Predictions of a model fitted to DFT for known or invented materials (not calculations).

At the ML-G0W0 with spin-orbit coupling level, C2H4N4S (P2_1/c) shows an estimated band gap of 5.69 eV. According to ML-r²SCAN+rVV10, La3Sc2BiSe9 (R3m) has a mean electron effective mass of 1.90 electron masses. At the ML-r²SCAN+rVV10 level, non-crystalline As0.41Sb0.25Te0.15Se0.19 (remark: a learned potential made the glass) shows a density of 5.33 g/cm³. According to ML-r²SCAN with HSE06 band edges, Cr on the In site in Y3InO6 (Cmc2_1) (remark: further charges may be stable) has a transition level above valence band (+1/0) of 2.72 eV.